Machine-learning estimates for materials that may not exist (not simulated directly):

We ran ML-r2SCAN+rVV10 on cubic CsF(100)/trigonal ZrSe2(0001) (remark: this method failed a lab check) and found that its work per unit area to separate the interface into two free surfaces is 0.22 J m⁻². When La5Ni2Si3 [P21/m, monoclinic] is calculated with ML-r2SCAN, the predicted energy gap is 0.00 eV. When an In0.4375Ga0.5625As0.9375Sb0.0625/In0.25Al0.25Ga0.5As0.6875Sb0.3125 heterostructure grown on InP(001) is calculated with ML-HSE06 with spin–orbit coupling (remark: this method failed a lab check), the valence band offset ΔE_v (positive if lower in In0.25Al0.25Ga0.5As0.6875Sb0.3125) is -0.11 eV. We ran ML-r2SCAN+rVV10 on R-3 CaSnO3(10-14) on Fd-3m MgAl2O4(110) (remark: this method failed a lab check) and found that its work per unit area to separate the interface into two free surfaces is 2.25 J m⁻². We ran ML-r2SCAN on KLiZn2O3 [P-1, triclinic] and found that its average linear thermal expansivity at T = 300 K is 14.1 ×10⁻⁶ K⁻¹. We ran ML-r2SCAN on one palladium and one rhodium atom with their lattice sites swapped in Mg2RhPd [Fm-3m, cubic] (charge: 0) and found that its swap energy ΔE_swap for two nearby atoms is 0.02 eV. We ran ML-r2SCAN+rVV10 on Bi(0001) on VB(111) (CrB structure) (remark: this method failed a lab check) and found that its reversible work per unit area to separate the interface into two free surfaces is 1.24 J m⁻². When amorphous Hf39Al40N21 oxide is calculated with ML-r2SCAN with HSE06's shift (remark: a learned potential made the glass; this method failed a lab check), the predicted Tauc-plot optical bandgap is 4.47 eV. When amorphous Si62Sr38 oxide is calculated with ML-r2SCAN with HSE06's shift (remark: a learned potential made the glass; this method failed a lab check), the predicted Tauc-plot optical bandgap is 6.14 eV. When Ba6AgAu2P [R3, rhombohedral] is calculated with ML-HSE06, the predicted energy gap is 0.00 eV. When the 1L MoTe2/Ti(0001) interface is calculated with ML-r2SCAN+rVV10 with HSE06 band edges (remark: this method failed a lab check), the Schottky barrier to the conduction band is 0.62 eV. When amorphous Si55Sr19Ca17B9 oxynitride with 28% N is calculated with ML-r2SCAN+rVV10 (remark: a learned potential made the glass), the formation energy per atom is -2.55 eV atom⁻¹.